amorphous zirconia covered by W₃Ni, with 2 O/nm² at the interface by ML-r²SCAN (remark: a learned potential made the glass; this method failed a lab check) → effective work function 4.17 eV
amorphous indium tin silicon oxide (In₀.₅₃Sn₀.₂₈Si₀.₁₉O₁.₇₃₅) by ML-r2SCAN+rVV10 (remark: a learned potential made the glass) → Young's modulus of elasticity 103 GPa
amorphous Si-Se-Ge (41 at.% Se and 3 at.% Ge, balance Si) by ML-r2SCAN+rVV10 (remark: a learned potential made the glass) → Young's modulus of elasticity 42.2 GPa
Mg₃Si₆P₈ (space group No. 212), (110) slab by ML-r2SCAN+rVV10 → surface energy 0.98 J/m²
AlCuO₂ (space group No. 166), T/K = 300 by ML-r²SCAN → isotope-pure lattice thermal conductivity (LTC) 62 W/mK
amorphous La₀.₆Al₀.₄O₁.₅/indium antimonide by ML-r2SCAN with hybrid band edges (remark: a learned potential made the glass; this method failed a lab check) → electron barrier from InSb into La₀.₆Al₀.₄O₁.₅ 3.38 eV
amorphous Ge52Se35S13 by ML-r2SCAN+rVV10 (remark: a learned potential made the glass) → energy of formation ΔE_f -0.11 eV per atom
NbCSO3F3 (space group R-3) by ML-r2SCAN+rVV10 → estimated bandgap energy 2.36 eV
BeHgMg₂S₄ (space group No. 121), Al_Mg defect by ML-HSE06 (remark: further charges may be stable) → charge-state transition level (+/0) referenced to the VBM 3.05 eV
amorphous Al₀.₇Ga₀.₃O₁.₀₉N₀.₂₇/gallium nitride by ML-r2SCAN with hybrid band edges (remark: a learned potential made the glass; this method failed a lab check) → electron barrier from GaN into Al₀.₇Ga₀.₃O₁.₀₉N₀.₂₇ 1.45 eV
Ga₂RbCsTe₂S₂ (space group No. 9) by ML-r²SCAN → average electron effective mass 0.61 m0
Hf-Co-B-Zr glass (32 at.% Co, 19 at.% B and 13 at.% Zr, balance Hf) by ML-r²SCAN (remark: a learned potential made the glass) → energy of formation ΔE_f -0.24 eV per atom
S₃Sr₃Bi₂C₂ (space group No. 194) by ML-r2SCAN+rVV10 → average electron effective mass 0.36 m0
TiPt₂S₆ (space group No. 12) by ML-HSE06 → estimated bandgap energy 1.28 eV
crystalline Pd3Mo on amorphous HfO2 with 4.5 O/nm² between them by ML-r²SCAN (remark: a learned potential made the glass) → work of adhesion W_ad for rigid separation 2.59 J/m²
Al0.1875Ga0.8125P0.5Sb0.5/Si on Ge(110) by ML-HSE06 + spin-orbit coupling (remark: this method failed a lab check) → electron barrier from Al₀.₁₈₇₅Ga₀.₈₁₂₅P₀.₅Sb₀.₅ into Si -0.40 eV
ScSiP4 (space group P21/m) by ML-r²SCAN → electronic part of the relative permittivity at the r²SCAN level 12.5
thallium(0001)–polar orthorhombic hafnia-structured hafnium oxide (100) interface by ML-r2SCAN+rVV10 with HSE06 band edges → barrier height Φ_Bn 1.46 eV
amorphous P-As-In (29 at.% As and 3 at.% In, balance P) by ML-r2SCAN+rVV10 (remark: a learned potential made the glass) → Young's modulus of elasticity 33.4 GPa
VTi₂GaO₈ (space group No. 1) by ML-r2SCAN+rVV10 → heat of formation -2.82 eV per atom
CdGa4As4Se (space group R3m), Sb on As's site, in the growth that favours it most by ML-r2SCAN with HSE06 band edges (remark: further charges may be stable) → defect formation energy at mid-gap 0.13 eV
ZrW2N4 (space group Pnnm), (012) surface by ML-r²SCAN → work function φ 4.12 eV
CuBaGe₂ (space group No. 63) by ML-r²SCAN → intrinsic resistivity at 300 K 35.4 micro-ohm cm
Na3Ni2TaO6 (space group P21) by ML-r2SCAN+U → heat of formation -2.10 eV per atom